About these data: all values are estimated by a machine-learned model of the named method and are neither calculated nor measured. Some random noise has been added.

The estimated r2SCAN interface segregation energy for a single Pt interstitial placed at the TiPt8-on-Si(110) interface (remark: an idealized interface) is about -2.6 eV.
For the Li(110)/rock salt-type HfC(110) interface after the addition of an amount of O equivalent to 1 ML (remark: this method has passed no lab check, and failed one on pairs that react), we find the estimated r2SCAN+rVV10 interfacial work of separation (both surfaces relaxed, impurity retained by the one that binds it more strongly) to be 2.1 J/m².
In the case of the Al(111)/HfC(110) (rock salt structure) boundary decorated with 3.3 atoms of S per square nanometre (remark: this method has passed no lab check, and failed one on pairs that react), the interfacial work of separation (both surfaces relaxed, impurity retained by the one that binds it more strongly) from estimated r2SCAN+rVV10 is about 2.58 J/m2.
According to estimated r2SCAN, the interfacial segregation energy for an interface between Ta2B and Si(111) containing one In atom in place of a host Si atom (remark: an idealized interface) equals -1.3 eV.
The estimated HSE06 value of the neutral-state binding energy for N at a site normally held by As in the first coordination shell of one N atom in an interstitial position in BAs is 2.67 eV.
